amorphous Al₂O₃ with a crystalline W₃PdN₄ metal gate by ML-r2SCAN (remark: a learned potential made the glass; this method failed a lab check) -> effective work function 5.00 eV
amorphous Al₂O₃ with a largely disordered BaZn metal gate, with 2 interfacial O atoms per nm² by ML-r2SCAN (remark: a learned potential made the glass; this method failed a lab check) -> effective work function 3.12 eV
amorphous Al₂O₃ with a crystalline Hf₃Ni metal gate, with 4.5 interfacial O atoms per nm² by ML-r2SCAN (remark: a learned potential made the glass; this method failed a lab check) -> effective work function 3.58 eV
Sr3Ir on amorphous SiO2 by ML-r2SCAN (remark: a learned potential made the glass; this method failed a lab check) -> effective work function 2.86 eV
amorphous ZrO₂ with a CaSn metal gate by ML-r2SCAN (remark: a learned potential made the glass; this method failed a lab check) -> effective work function 3.55 eV
amorphous Al₂O₃ with a BaY metal gate by ML-r2SCAN (remark: a learned potential made the glass; this method failed a lab check) -> effective work function 3.25 eV
amorphous HfO₂ with a Ca₃Y metal gate by ML-r2SCAN (remark: a learned potential made the glass; this method failed a lab check) -> effective work function 3.23 eV
amorphous SiO₂ with a crystalline Nb₃TiN₄ metal gate by ML-r2SCAN (remark: a learned potential made the glass; this method failed a lab check) -> effective work function 3.78 eV
amorphous Al₂O₃ with a largely disordered Ni₃Tl metal gate by ML-r2SCAN (remark: a learned potential made the glass; this method failed a lab check) -> effective work function 4.25 eV
crystalline NbRe on amorphous Al2O3 with 2 O/nm² between them by ML-r2SCAN (remark: a learned potential made the glass; this method failed a lab check) -> effective work function 4.23 eV
amorphous ZrO₂ with a NiIr metal gate by ML-r2SCAN (remark: a learned potential made the glass; this method failed a lab check) -> effective work function 4.63 eV
amorphous HfO₂ with a crystalline Ta₃WN₄ metal gate, with 7 interfacial O atoms per nm² by ML-r2SCAN (remark: a learned potential made the glass; this method failed a lab check) -> effective work function 5.22 eV
ReRu on amorphous Al2O3 by ML-r2SCAN (remark: a learned potential made the glass; this method failed a lab check) -> effective work function 4.41 eV
amorphous HfO₂ with a Co₃Pb metal gate by ML-r2SCAN (remark: a learned potential made the glass; this method failed a lab check) -> effective work function 4.28 eV
amorphous SiO₂ with a FeIr metal gate by ML-r2SCAN (remark: a learned potential made the glass; this method failed a lab check) -> effective work function 4.64 eV
amorphous ZrO₂ with a CoLa metal gate, with 2 interfacial O atoms per nm² by ML-r2SCAN (remark: a learned potential made the glass; this method failed a lab check) -> effective work function 3.48 eV
amorphous HfO₂ with a crystalline V₃NbC₄ metal gate by ML-r2SCAN (remark: a learned potential made the glass; this method failed a lab check) -> effective work function 4.36 eV
amorphous SiO₂ with a NiV metal gate by ML-r2SCAN (remark: a learned potential made the glass; this method failed a lab check) -> effective work function 4.25 eV
crystalline Ni3Ir on amorphous HfO2 by ML-r2SCAN (remark: a learned potential made the glass; this method failed a lab check) -> effective work function 4.76 eV
amorphous SiO₂ with a ZrSi₃ metal gate by ML-r2SCAN (remark: a learned potential made the glass; this method failed a lab check) -> effective work function 4.18 eV
amorphous HfO₂ with a Ba₃Ir metal gate, with 2 interfacial O atoms per nm² by ML-r2SCAN (remark: a learned potential made the glass; this method failed a lab check) -> effective work function 3.27 eV
amorphous Al₂O₃ with a crystalline Zr₃ScC₄ metal gate, with 4.5 interfacial O atoms per nm² by ML-r2SCAN (remark: a learned potential made the glass; this method failed a lab check) -> effective work function 3.68 eV
amorphous HfO₂ with an IrY metal gate by ML-r2SCAN (remark: a learned potential made the glass; this method failed a lab check) -> effective work function 3.45 eV
amorphous ZrO₂ with a crystalline WTi metal gate, with 2 interfacial O atoms per nm² by ML-r2SCAN (remark: a learned potential made the glass; this method failed a lab check) -> effective work function 3.76 eV